{"compound": "Li2CdSiO4", "space_group": "Pmn21", "system": "O vacancy, in the growth that favours it most", "method": "ML-r2SCAN with HSE06 band edges", "remark": "further charges may be stable", "formation energy with Fermi level at valence band top (charge +1) [eV]": -0.5}
{"compound": "tetragonal Ca2MgN2", "space_group": "I4/mmm", "system": "La atom occupying a Mg lattice site, in the growth that favours it most", "method": "ML-r2SCAN with HSE06 band edges", "remark": "further charges may be stable", "formation energy with Fermi level at valence band top (charge +1) [eV]": 0.1}
{"compound": "monoclinic Mg2S3Zn", "space_group": "Cc", "system": "Eu atom occupying a Zn lattice site, in the growth that favours it most", "method": "ML-r2SCAN with HSE06 band edges", "remark": "further charges may be stable", "formation energy with Fermi level at valence band top (charge +1) [eV]": 0.2}
{"compound": "cubic Cu6S8SnW", "space_group": "F-43m", "system": "interstitial H, in the growth that favours it most", "method": "ML-r2SCAN with HSE06 band edges", "remark": "further charges may be stable", "formation energy with Fermi level at valence band top (charge +1) [eV]": 0.6}
{"compound": "trigonal GaGeO3", "space_group": "P-31m", "system": "N atom occupying an O lattice site, in the growth that favours it most", "method": "ML-r2SCAN with HSE06 band edges", "remark": "further charges may be stable", "formation energy with Fermi level at valence band top (charge +1) [eV]": 2.7}
{"compound": "Hf3Sn2S8", "space_group": "C2/m", "system": "S on Hf's site, in the growth that favours it most", "method": "ML-r2SCAN with HSE06 band edges", "remark": "further charges may be stable", "formation energy with Fermi level at valence band top (charge +1) [eV]": 2.2}
{"compound": "orthorhombic AlN3Te", "space_group": "Pnma", "system": "Si atom occupying a N lattice site, in the growth that favours it most", "method": "ML-r2SCAN with HSE06 band edges", "remark": "further charges may be stable", "formation energy with Fermi level at valence band top (charge +1) [eV]": 5.4}
{"compound": "monoclinic Ag2F8Zn3", "space_group": "C2/m", "system": "Li atom occupying a Zn lattice site, in the growth that favours it most", "method": "ML-r2SCAN with HSE06 band edges", "remark": "further charges may be stable", "formation energy with Fermi level at valence band top (charge +1) [eV]": 0.5}
{"compound": "zircon-type terbium phosphate", "system": "interstitial H, in the growth that favours it most", "method": "ML-r2SCAN with HSE06 band edges", "remark": "further charges may be stable", "formation energy with Fermi level at valence band top (charge +1) [eV]": -1.9}
{"compound": "tetragonal Ca4O12Sn3Ti", "space_group": "P4/mbm", "system": "Ca antisite on the Ti site, in the growth that favours it most", "method": "ML-r2SCAN with HSE06 band edges", "remark": "further charges may be stable", "formation energy with Fermi level at valence band top (charge +1) [eV]": 3.8}
{"compound": "monoclinic Cs6F31I3MgZr2", "space_group": "C2/c", "system": "interstitial H, in the growth that favours it most", "method": "ML-r2SCAN with HSE06 band edges", "remark": "further charges may be stable", "formation energy with Fermi level at valence band top (charge +1) [eV]": -2.2}
{"compound": "cubic CdRh2Se4", "space_group": "Fd-3m", "system": "Rh antisite on the Cd site, in the growth that favours it most", "method": "ML-r2SCAN with HSE06 band edges", "remark": "further charges may be stable", "formation energy with Fermi level at valence band top (charge +1) [eV]": 0.2}
{"compound": "Cu2CdGeSe2S2", "space_group": "C2", "system": "interstitial H, in the growth that favours it most", "method": "ML-r2SCAN with HSE06 band edges", "remark": "further charges may be stable", "formation energy with Fermi level at valence band top (charge +1) [eV]": 0.9}
{"compound": "cubic ordered Cd0.25Zn0.75Se", "space_group": "P-43m", "system": "In atom occupying a Cd lattice site, in the growth that favours it most", "method": "ML-r2SCAN with HSE06 band edges", "remark": "further charges may be stable", "formation energy with Fermi level at valence band top (charge +1) [eV]": -1.3}
{"compound": "Cu2TeSeS2", "space_group": "Cmc21", "system": "interstitial H, in the growth that favours it most", "method": "ML-r2SCAN with HSE06 band edges", "remark": "further charges may be stable", "formation energy with Fermi level at valence band top (charge +1) [eV]": 0.8}
{"compound": "YbEr7Be4S16", "space_group": "P312", "system": "interstitial H, in the growth that favours it most", "method": "ML-r2SCAN+rVV10 with HSE06 band edges", "remark": "further charges may be stable", "formation energy with Fermi level at valence band top (charge +1) [eV]": -0.1}